Values estimated by a neural network (not simulated directly)

- Te0.36Se0.28Ga0.26Sb0.1 glass: ML-r²SCAN+rVV10 (remark: a learned potential made the glass) formation energy -0.3 eV/atom
- Ge0.46Sb0.29Se0.25 glass: ML-r²SCAN+rVV10 (remark: a learned potential made the glass) formation energy 0.0 eV/atom